# ML estimates for real and hypothetical materials

Y₃Co gate electrode on a-Al₂O₃ | ML-r2SCAN (remark: a learned potential made the glass; this method failed a lab check) | effective work function 3.36 eV
Mg5TiO6 (space group P-3m1) | ML-r2SCAN | predicted band gap 0.22 eV
C₆H₉BrN₄O (space group P1̄), (001) surface | an ML model of the study of adsorption in HSE06+D4 (starting from r²SCAN's structures) | adsorption energy of CO by HSE06+D4 -0.18 eV
perovskite lanthanum rhodium oxide, S_{O} | ML-HSE06 (remark: further charges may be stable) | transition level above valence band (+1/0) 0.18 eV
Ba3BO4F (space group P4/mnc) | ML-r²SCAN+rVV10 | formation energy -3.24 eV/atom
NaCoO2 (space group P3121) | ML-HSE06 | formation energy -1.38 eV/atom
Ca₃N₂O₁₂Si₆ (space group Pnma) | ML-r2SCAN (remark: without LO-TO splitting) | highest zone-center phonon 1195 cm-1
BiEuFO₂ (space group P2₁/m) | ML-r²SCAN+D3 | predicted band gap 0.00 eV
AgBaCuSiTe₄ (space group Cc) | ML-r²SCAN+D4 | predicted band gap 0.73 eV
F₈Zn₂Zr (space group C2/m) | ML-r2SCAN | formation energy -3.20 eV/atom
Fr₃TaTe₄ (space group Pnma), (011) surface | ML-r²SCAN+rVV10 | surface energy 0.21 J/m2
single-layer MoSSe (S side down) supported on Sb(0001) | ML-r²SCAN+rVV10 with HSE06 band edges (remark: this method failed a lab check) | electron barrier 0.13 eV
cubic KBr(110)/monoclinic Ba₂ZnO₃(001) | ML-r²SCAN+rVV10 with HSE06 band edges | valence offset (film less substrate) -1.08 eV
GeHfPd₃Tc₈Ti₃ (space group Cmm2), (100) surface | ML-r2SCAN | surface energy 2.22 J/m2
Ba2InNbO6 (space group P21/c), O vacancy, in the growth that favours it most | ML-r²SCAN with HSE06 band edges (remark: further charges may be stable) | formation energy with Fermi level in mid gap 0.69 eV
GaN/a-Mg₀.₆Sc₀.₄O₁.₂ interface | ML-r²SCAN with hybrid band edges (remark: a learned potential made the glass; this method failed a lab check) | electron barrier 1.37 eV
In₀.₁₈₇₅Ga₀.₈₁₂₅As₀.₁₈₇₅Sb₀.₈₁₂₅/GaPSb (Sb fraction 0.625) heterojunction, (001) orientation, at the in-plane lattice constant of InAs | ML-HSE06 with spin–orbit coupling (remark: this method failed a lab check) | hole barrier from the first layer into the second 0.05 eV
Ir₃₂Mg₂₄SnZr₇ (space group R3), V_{Zr} (q = 0), Zr-rich | ML-r2SCAN | formation energy 4.93 eV
O₁₃P₃Sr₅ (space group P6₃/m), at 300 K | ML-r2SCAN | isotopically pure lattice thermal conductivity 1.19 W/(m K)
In3AlP4 (space group R-3m), (10-14) surface | ML-r2SCAN | surface energy 0.54 J/m2
AlCuNd₂O₆ (space group P2₁/c), oxygen vacancy diffusion, ion charge: -2, path: the easiest | ML-r²SCAN+rVV10 on a learned potential's paths | migration barrier 0.81 eV
β-AlIn₀.₅Ga₀.₅O₃/β-(Al₀.₂₅Ga₀.₇₅)₂O₃ heterojunction, (2̄01) orientation, at the in-plane lattice constant of β-In₀.₂₅Ga₁.₇₅O₃ | an ML model of a dielectric-dependent hybrid with spin–orbit coupling (remark: this method failed a lab check) | electron barrier from the first layer into the second -0.08 eV
La3HfPt4PbBi3 (space group P-43m) | ML-r2SCAN | shear modulus 37.7 GPa
La₃Mg₇Tl₄ (space group Immm), interstitial thallium (Tlᵢ) diffusion, path: the easiest | ML-r²SCAN on a learned potential's paths | migration barrier 0.50 eV